At the ML-r²SCAN+rVV10 level, monoclinic Cs2TlPaS4 [#10] shows a hole effective mass mh* of 0.78 m0.
At the ML-r²SCAN+rVV10 level, triclinic Hf9CoH32C18N15 [#2] shows a hole effective mass mh* of 5.6 m0.